Neural-network predictions for possibly hypothetical materials (not calculations)

When AlF6PdRb (Pnma) is calculated with ML-r2SCAN, the hole effective mass mh* is 9.5 m_e. When a neutral vacancy on the C sublattice (VC) in C4NbTi4 (I4/m) (μ_C at the C-rich limit) is calculated with ML-r2SCAN, the defect formation energy is 1.67 eV.